Surrogate-model predictions

A nearest-neighbor pair of Be at an In site and Be replacing an In atom in bixbyite In2O3 was studied in ML-predicted HSE06, where its fixed-charge binding energy for Be_In(-1) + Be_In(-1) → Be_In–Be_In(-2) equals -0.27 eV. The Fe interstitial as a nearest neighbour of Al occupying one W site in 2H-WS2 in P63/mmc was studied in surrogate HSE06, where its stabilization energy of the pair in Al_W(-1) + Fe_i(+2) → Al_W–Fe_i(+1) equals 1.65 eV. Within estimated HSE06, a single Ni interstitial immediately neighbouring the S_i defect in 2H-MoS2 (remark: shallow levels aren't counted) is found to have a -1/-2 level, VBM-referenced of 1.39 eV. The H_Ge–V_Ge complex with charge -1 in germanium was studied in estimated HSE06, where its diffusion barrier equals 1.33 eV. Within estimated HSE06, Ti interstitial carrying total charge +2 in SiC (3C) is found to have a rate-limiting migration barrier of 2.62 eV. Sr on the B sublattice as a nearest neighbour of an interstitial N atom in cubic BN was studied in surrogate HSE06 (remark: shallow levels aren't counted), where its thermodynamic +2/+1 level above the valence band equals 0.51 eV. Mn in interstitial configuration in the +4 charge state in Hf0.5Zr0.5O2 in hafnia's polar orthorhombic form, with Hf and Zr in alternate (001) planes was studied in ML-predicted r2SCAN, where its migration barrier equals 2.39 eV. The 1NN complex of an interstitial Mn atom with Ge at a site normally held by Al in θ-Al2O3 in C2/m was studied in ML-predicted HSE06, where its fixed-charge binding energy (q = 0) equals 1.1 eV.